C6H16Ag2Br4P2 [P21/c]
functional: ML-r2SCAN + SOC
coefficient α of the SOC-induced valence-band spin splitting: 0.0000 eV Å

MgSiAs$_{16}$Se$_{21}$ [Pc, No. 7]
functional: ML-r2SCAN + SOC
coefficient α of the SOC-induced valence-band spin splitting: 0.1884 eV Å

Rb4CeBe2Au2Br14 [P-3]
functional: ML-r2SCAN + SOC
coefficient α of the SOC-induced valence-band spin splitting: 0.0000 eV Å

Fr$_3$Pt$_6$Se$_{16}$S$_2$O$_9$ [R$\bar{3}$m, No. 166]
functional: ML-r2SCAN + SOC
coefficient α of the SOC-induced valence-band spin splitting: 0.0000 eV Å